Task: estimate the ML-r²SCAN result for La2In4FeSi3 in P-4m2, no. 115.
Answer: resistivity times mean free path along worst axis 60 ×10⁻¹⁶ Ω m²

Q: What does ML-r²SCAN give for Y4Ca3 in I4/mmm, no. 139?
A: The resistivity times mean free path along worst axis is 79 ×10⁻¹⁶ Ω m².

Task: estimate the ML-r²SCAN result for Os2TaBi in I4/mmm, no. 139.
Answer: resistivity times mean free path along worst axis 40.1 ×10⁻¹⁶ Ω m²

Task: estimate the ML-r²SCAN result for Ga3B2 in P-3m1, no. 164.
Answer: resistivity times mean free path along worst axis 24.7 ×10⁻¹⁶ Ω m²